Properties predicted by machine learning for real and hypothetical materials (not simulated directly)

compound  space group  case  theory  remark  acceptor ionization energy (0/−) [eV]
Ca3LaHgAs7  P213  calcium-on-lanthanum antisite  ML-HSE06  further charges may be stable  0.06
GaPO4  P3121  Mg on Ga's site  ML-HSE06  further charges may be stable  1.10
ScSb3Te6  R-3m  N on Te's site  ML-r2SCAN+rVV10 with HSE06 band edges  further charges may be stable  0.00
In7GaO12  C2/c  substitutional palladium on the gallium site  ML-DD-RSH-CAM  further charges may be stable  3.87
CaBi2HfO6  R3  substitutional niobium on the hafnium site  ML-r2SCAN with HSE06 band edges  further charges may be stable  3.24
AgAlSeS  Cc  substitutional oxygen on the sulfur site  ML-DD-RSH-CAM  further charges may be stable  2.91
Ba2VN3  Cmce  substitutional carbon on the nitrogen site  ML-r2SCAN with HSE06 band edges  further charges may be stable  1.02
Cu2MgSiTeSe3  Cm  N on Te's site  ML-r2SCAN with HSE06 band edges  further charges may be stable  0.07
Cu2CdGeSe4  I-42m  substitutional nitrogen on the selenium site  ML-r2SCAN with HSE06 band edges  further charges may be stable  0.05
BaCuScTe2Se  Cmcm  substitutional chromium on the scandium site  ML-DD-RSH-CAM  further charges may be stable  0.51
Hf2O2SeS  P4mm  substitutional carbon on the oxygen site  ML-HSE06  further charges may be stable  0.56
Be5Te3Se2  I-4m2  Ni on Be's site  ML-r2SCAN with HSE06 band edges  further charges may be stable  1.50
GaAl3Sb4  P-43m  substitutional magnesium on the gallium site  ML-r2SCAN+rVV10 with HSE06 band edges  further charges may be stable  0.04
ZnBeSe2  I-42d  substitutional arsenic on the selenium site  ML-r2SCAN with HSE06 band edges  further charges may be stable  0.98
Na3AsTe3  P213  arsenic vacancy  ML-HSE06  further charges may be stable  0.87
RbEuIrH6  F-43m  substitutional carbon on the europium site  ML-r2SCAN with HSE06 band edges  further charges may be stable  1.73